A machine-learned model estimated all of the following values to approximate the stated functional; they are not calculations or measurements. Some random noise has been added.

System: a defect pair in monolayer MoTe2 with one C atom adsorbed on the sheet next to an added Ta atom on top of the layer; functional: ML-predicted HSE06; association energy (energy released on pairing, with all species neutral): 1.01 eV.
This section concerns the first-neighbour pair formed by the Au-on-W substitution and a single Si atom replacing W in WSe2 (P63/mmc) (remark: all defects neutral), whose defect-defect binding energy in ML-predicted HSE06 is 1.06 eV.
The short answer is that the ML-predicted HSE06 pair binding strength (energy by which the neutral pair lies below its separate neutral constituents) for Cl at a site normally held by O paired with C at a site normally held by O at nearest-neighbour distance in bixbyite Y2O3 is 3.76 eV.
The complex binding energy (sum of the two neutral formation energies minus that of the neutral pair) obtained with ML-predicted HSE06 for the Cl_N substitutional defect and an extra Pd atom between lattice sites on neighbouring sites in AlN (P63mc) is 1.2 eV.
If ML-predicted HSE06 is used for O substituting for Te in the first coordination shell of an empty Zn lattice site in ZnTe, the resulting pair binding strength (energy by which the neutral pair lies below its separate neutral constituents) is 0.6 eV.
For one Se atom in place of a host O atom paired with a single Ca atom replacing Zn at nearest-neighbour distance in ZnO (P63mc), we find the ML-predicted HSE06 association energy (energy released on pairing, with all species neutral) to be -0.4 eV.
Property: pair binding strength (energy by which the neutral pair lies below its separate neutral constituents); system: the Br_Sb substitutional defect and the Ta_i defect on neighbouring sites in zinc-blende GaSb; ML-predicted HSE06 value: 1.0 eV.
The ML-predicted HSE06 data give the neutral complex binding energy for the first-neighbour pair formed by a vacancy left by a missing Si atom and the Cu-on-Zr substitution in ZrSiO4 as about 1.24 eV.
System: a pair of adjacent defects in 4H-SiC comprising a vacancy on the Si sublattice and one Ru atom in place of a host Si atom; functional: ML-predicted HSE06; pair binding energy (neutral charge states, negative if unbound): 1.64 eV.
The predicted defect-pair binding energy for Pd at a site normally held by B adjacent to the H-on-N substitution in cubic BN (remark: all defects neutral), using ML-predicted HSE06, is about 5.7 eV.
In this work, the neutral-pair binding energy (positive when the pair is more stable than its separate neutral parts) for Mo at a site normally held by Hf immediately neighbouring one Re atom in place of a host Hf atom in polar orthorhombic HfO2 at the ML-predicted HSE06 level is about 0.8 eV.
The ML-predicted HSE06 data give the pair dissociation energy (energy needed to split the neutral pair into isolated neutral defects) for the Sc_i defect and the Bi-on-Si substitution on neighbouring sites in SiO2 as about 5.4 eV.
This section concerns one F atom in an interstitial position and Cu occupying one Si site side by side in 4H-SiC (remark: all defects neutral), whose binding energy in ML-predicted HSE06 is 2.03 eV.
The binding energy obtained with ML-predicted HSE06 for bixbyite Y2O3 containing Cu at an interstitial site and Te substituting for O as nearest neighbours (remark: all defects neutral) is 1.0 eV.
